| Crystal | Theory | Remark | Interfacial work of separation [J/m2] |
|---|---|---|---|
| P31c Ge3N4(10-10) on R3m BaTiO3(11-20) | ML-r2SCAN+rVV10 | this method failed a lab check | 1.7 |
| YNiSb (100)/SnF3 (100) junction | ML-r2SCAN+rVV10 | this method failed a lab check | 1.1 |
| Bi2O2S (021)/Ir (111) junction | ML-r2SCAN+rVV10 | this method failed a lab check | 1.5 |
| NbAs (001)/CaAgAs (0001) junction | ML-r2SCAN+rVV10 | this method failed a lab check | 2.4 |
| Au (111)/RbLaSe2 (10-14) junction, coincidence cell 2 | ML-r2SCAN+rVV10 | this method failed a lab check | 0.8 |
| SiS2 (010)/Ir2P (110) junction, coincidence cell 4 | ML-r2SCAN+rVV10 | this method failed a lab check | 0.8 |
| Fe3Si (111)/Ag (111) junction | ML-r2SCAN+rVV10 | this method failed a lab check | 2.6 |
| Zr3Al3C5 (0001)/MgAg (110) junction | ML-r2SCAN+rVV10 | this method failed a lab check | 2.0 |
| Ni2Si (001)/HfO2 (010) [Pbca] junction | ML-r2SCAN+rVV10 | this method failed a lab check | 1.9 |
| Mg (0001)/NiSb (0001) junction, coincidence cell 4 | ML-r2SCAN+rVV10 | this method failed a lab check | 2.5 |
| LiZnN (110)/BaSnO3 (100) junction | ML-r2SCAN+rVV10 | this method failed a lab check | 2.5 |
| PbS (111)/Y6WO12 (01-12) junction, coincidence cell 2 | ML-r2SCAN+rVV10 | this method failed a lab check | 1.0 |